Machine-learning estimates, not calculations

## corundum (Al2O3), Br on O's site next to Ca on Al's site
ML-predicted HSE06 results
defect-pair binding energy for Br_O(+1) + Ca_Al(+1) → Br_O–Ca_Al(+2): 0.93 eV

## InGaAs2 (P-4m2), interstitial silver diffusion, ordered zinc-blende, charge +2
ML-HSE06 results
rate-limiting migration barrier: 0.49 eV

## cubic Y2O3, complex of nitrogen substituting for oxygen and a beryllium atom at an interstitial site
ML-estimated HSE06 results
remark: shallow levels aren't counted
thermodynamic +6/+5 level above the valence band: 0.83 eV

## zinc-blende GaAs (F-43m), B on Ga's site next to S on As's site
surrogate HSE06 results
binding energy (positive if they attract) (Fermi level at mid-gap): -0.27 eV

## β-Ga2O3 (C2/m), complex of a W_Ga substitution and an O interstitial
ML-HSE06 results
binding energy for W_Ga(+1) + O_i(-2) → W_Ga–O_i(-1): 1.7 eV

## zinc-blende SiGe (F-43m), extra H atom between lattice sites adjacent to the Au-on-Si substitution, an ordered alloy
ML-predicted HSE06 results
remark: shallow levels aren't counted
charge transition level (0/-1) below the conduction band minimum: 0.53 eV

## cubic CaF2, Sc at a site normally held by Ca and a single Sn atom replacing Ca on neighbouring sites
surrogate HSE06 results
remark: shallow levels aren't counted
(+1/-1) level measured from the valence band maximum: 7.76 eV

## TiO2 (P42/mnm), Mo interstitial in charge state +2, rutile
ML-predicted HSE06 results
migration energy: 1.71 eV

## cubic BN, Ti substituting for B and a single N vacancy side by side
ML-HSE06 results
binding energy (attraction positive) for Ti_B(0) + v_N(-1) → Ti_B–v_N(-1): 5.08 eV

## Cu2O (Pn-3m), C on Cu's site next to interstitial Cr
estimated HSE06 results
binding energy (positive if they attract) (Fermi level at the valence band's top): 0.28 eV

## low quartz (SiO2), S in place of one O atom beside a Ca atom occupying a Si site
ML-HSE06 results
remark: shallow levels aren't counted
ε(+1/0) − E_V: 2.67 eV

## monoclinic ZrO2, As_Zr-W_Zr complex
ML-estimated HSE06 results
remark: shallow levels aren't counted
location of ε(0/-1) above the valence band edge: 3.84 eV

## alpha-quartz GeO2, Ca on Ge's site next to Li on Ge's site
ML-HSE06 results
reaction energy gain for Ca_Ge(0) + Li_Ge(-1) → Ca_Ge–Li_Ge(-1): 2.97 eV

## ZnTe, interstitially diffusing Co, q = +3, zinc-blende
ML-r2SCAN results
rate-limiting migration barrier: 1.05 eV

## MoS2 (P63/mmc), Pt on interstitial sites carrying total charge +1, bulk 2H
estimated r2SCAN results
energy barrier for diffusion (excluding formation): 0.86 eV

## wurtzite GaN, nearest-neighbor pair of a C interstitial and Al at a Ga site
ML-HSE06 results
pair binding energy (Al_Ga(0) + C_i(0) → Al_Ga–C_i(0)): 0.22 eV

## diamond cubic Si (Fd-3m), interstitial Ni next to interstitial vanadium (V, which isn't a vacancy)
ML-hybrid DFT (HSE06) results
remark: shallow levels aren't counted
(+2/+1) CTL above the VBM: 0.29 eV

## cubic Sc2O3 (Ia-3), niobium on the scandium site paired with an oxygen vacancy
ML-estimated HSE06 results
remark: shallow levels aren't counted
+1/0 charge-state transition energy above the VBM: 4.23 eV

## rhombohedral LaAlO3 (R-3c), In_La substitution paired with a Ti_La substitution
surrogate HSE06 results
energy lowering upon pairing, In_La(0) + Ti_La(0) → In_La–Ti_La(0): 0.07 eV

## 4H-SiC, Zn(Si) diffusing via V(Si) in the 0 charge state
ML-r2SCAN results
kinetic barrier to long-range diffusion: 4.69 eV

## polar orthorhombic HfO2, complex of Te at an O site and a V_Hf vacancy
surrogate HSE06 results
remark: shallow levels aren't counted
position of the 0/-2 level above the VBM: 2.6 eV

## zircon, ZrSiO4, Ca_Zr substitutional defect in the first coordination shell of the Cd_Zr substitutional defect
ML-predicted HSE06 results
complex binding energy for total charge +1: 0.55 eV

## wurtzite AlN, vacancy on the N site paired with a Ni interstitial
estimated HSE06 results
remark: shallow levels aren't counted
transition level above valence band (+1/0): 3.8 eV

## wurtzite ZnO, nearest-neighbour configuration of the Zn_i defect and a single Zn interstitial
ML-HSE06 results
binding energy (positive if they attract) (Fermi level at the conduction band's bottom): -0.53 eV

## InGaZnO4 (P2/m), complex of In on the Zn site and a V_Zn vacancy, an ordered alloy
ML-estimated HSE06 results
binding energy (positive if they attract) (In_Zn(+1) + v_Zn(+1) → In_Zn–v_Zn(+2)): 0.01 eV

## rock-salt MgO, Nb occupying one Mg site immediately neighbouring one F atom in an interstitial position
ML-estimated HSE06 results
binding energy when E_F lies at the conduction band's bottom: 0.34 eV

## zinc-blende GaP, N on P's site next to interstitial C
estimated HSE06 results
remark: shallow levels aren't counted
-1/-2 thermodynamic level (from VBM): 1.77 eV

## hafnon, HfSiO4, Ga-on-Hf substitution adjacent to the Nb_Si substitutional defect
ML-estimated HSE06 results
remark: shallow levels aren't counted
thermodynamic charge transition level (0/-1) from the valence band: 4.95 eV

## bixbyite In2O3, Na atom occupying an In site next to a C interstitial
ML-estimated HSE06 results
binding energy when E_F lies at the host's own trapped hole's level: 2.7 eV

## zinc-blende InP, B on In's site next to P on In's site
ML-predicted HSE06 results
binding energy (positive if they attract) (B_In(0) + P_In(+1) → B_In–P_In(+1)): 0.12 eV

## wurtzite BeO, Li interstitial in the first coordination shell of the B_Be substitutional defect
estimated HSE06 results
binding energy for all-neutral constituents: 4 eV

## zinc-blende CdTe, C atom occupying a Te site paired with Fe replacing a Cd atom
ML-predicted HSE06 results
remark: shallow levels aren't counted
thermodynamic charge transition level (+1/0) from the valence band: 0.09 eV